Compound & Symmetry & Functional & Result \\
\hline
O$_3$SbY$_3$ & C2/m, no. 12 & ML-r2SCAN shifted to the HSE06 gap & refractive index at long wavelengths 2.83 \\
intermetallic CaCo$_4$Sn$_6$ & I$\bar{4}$2m, no. 121 & ML-r²SCAN & reflectance (550 nm) 52.9 % \\
intermetallic MgHf$_4$Co & P4/mmm, no. 123 & ML-r²SCAN & resistivity times mean free path along best axis 14.3 ×10⁻¹⁶ Ω m² \\
B$_{12}$O$_{54}$RhS$_{11}$ & P1, no. 1 & ML-r2SCAN with spin–orbit coupling & r2SCAN gap with the coupling 1.07 eV \\
BCl3 & Fdd2 & ML-r²SCAN & r2SCAN gap without the coupling 5.57 eV \\
As$_2$Ba$_2$O$_8$Zn & I$\bar{4}$, no. 82 & ML-r2SCAN shifted to the HSE06 gap & birefringence at 589 nm 0.0131 \\
AgNbV$_2$O$_8$ (silver niobium vanadium oxide) & C2/m, no. 12 & ML-r2SCAN shifted to the HSE06 gap & efficiency of an ideal solar cell 0.5 μm thick by direct absorption 4.2 % \\
intermetallic Y$_3$Pt$_4$Cu$_2$ & I4/mmm, no. 139 & ML-r²SCAN & reflectance (650 nm) 53.4 % \\
CoPtCr2O8 & P2/c & ML-r2SCAN+U & interband ε2 (1.5 eV) 5.86 \\
intermetallic MgAg$_5$ & R32, no. 155 & ML-r²SCAN & net magnetic moment 0.000 μB per atom \\
SnV$_2$I$_6$ (tin vanadium iodide) & R3, no. 146 & ML-r2SCAN+rVV10 & vibrational free energy (200 K) -23.6 meV/atom \\
Tl$_2$CaF$_4$ (thallium calcium fluoride) & I4/mmm, no. 139 & ML-r2SCAN shifted to the HSE06 gap & refractive index at 589 nm (along c) 1.80 \\
intermetallic Y$_3$Zn$_2$Pd$_3$In & Amm2, no. 38 & ML-r²SCAN & bulk over shear modulus 3.64 \\
intermetallic NiRh$_2$Pt$_2$ & I4/mmm, no. 139 & ML-r²SCAN & size of the spin polarisation at Fermi level 12.4 % \\
Br$_4$MoNbO$_2$ & C2/c, no. 15 & ML-r2SCAN+U & distance to the next valence band of its spin 0.011 eV \\
CrNb$_3$P$_2$Si$_2$ & Pmm2, no. 25 & ML-r²SCAN & elastic constant (C66) 143.1 GPa \\
intermetallic Al$_2$In$_3$TcAg$_6$ & I4$_1$md, no. 109 & ML-r²SCAN & interband ε2 (5 eV) 4.41 \\
CsSnYCl$_6$ (cesium tin yttrium chloride) & P312, no. 149 & ML-r2SCAN+U+rVV10 shifted to the HSE06 gap & refractive index at 589 nm (along c) 1.77 \\
ZrPt3Ir2 & P-1 & ML-r²SCAN & reflectance (450 nm) 58.4 % \\
AcP (actinium phosphide) & P6$_3$mc, no. 186 & ML-r²SCAN & hole polaron binding 31 meV \\
AgCl$_{12}$Li$_3$Rb$_2$Sb$_2$ & P2$_1$, no. 4 & ML-r2SCAN and r2SCAN+rVV10 & refractive index 1.78 \\
CuInMg$_8$Pt$_5$Sn$_6$ & P6$_3$/mmc, no. 194 & ML-r²SCAN & states at Fermi level 0.313 per eV per atom \\
Mn$_6$FeVO$_8$ (manganese iron vanadium oxide) & Cmmm, no. 65 & ML-r2SCAN+U shifted to the HSE06 gap & efficiency of an ideal solar cell 0.5 μm thick by direct absorption 7.8 % \\
HfPdSi (hafnium palladium silicide) & P$\bar{6}$2m, no. 189 & ML-r²SCAN & volume 16.0 Å³ per atom \\